Machine-learning estimates, not calculations

[ML-HSE06] rutile SnO2, Ag occupying one Sn site directly beside the Al_Sn substitutional defect (remark: shallow levels aren't counted): thermodynamic -1/-2 level above the valence band = 1.44 eV
[ML-HSE06] fluorite CaF2, vacant Ca site next to one C atom in place of a host Ca atom: neutral binding energy = 8.79 eV